Surrogate-model predictions

* fluorite-type NiSi2(111)/trigonal Co2AlSi2(0001) interface: surrogate r2SCAN+rVV10 interface separation energy 3.5 J/m²
* rhombohedral Y2C(0001)/rock-salt NdN(100) interface: surrogate r2SCAN+rVV10 (remark: this method failed a lab check: work of separation) interface separation energy 1.4 J/m²
* Pm-3m RuAl(100) on I-42d CdSiAs2(110): surrogate r2SCAN+rVV10 (remark: this method failed a lab check: work of separation) interface separation energy 4 J/m²
* Fm-3m Co2MnSi(111) on Fddd BaAu2P4(011): surrogate r2SCAN+rVV10 (remark: this method failed a lab check: work of separation) interface separation energy 2.6 J/m²